# Learned estimates of DFT results for possibly hypothetical materials (not calculations)

- diamond (001)–Ni₃Sb interface: ML-DFT-r2SCAN γ_int 3.75 J/m²
- InAlP₂ (001)–NbPt₂ interface: ML-DFT-r2SCAN γ_int 0.76 J/m²
- 6H-SiC (000-1)–Pt₅Ga₃ interface: ML-DFT-r2SCAN γ_int 0.73 J/m²
- RuO2 on InGaAs2(001): ML-DFT-r2SCAN γ_int -1.24 J/m²
- SrVO3 on AlN(0001): ML-DFT-r2SCAN γ_int -1.84 J/m²
- V3Rh on 4H-SiC(0001): ML-DFT-r2SCAN γ_int 1.73 J/m²
- 6H-SiC (0001)–Mo interface: ML-DFT-r2SCAN γ_int 1.85 J/m²
- 6H-SiC (000-1)–Sc₅Si₃ interface: ML-DFT-r2SCAN γ_int 1.56 J/m²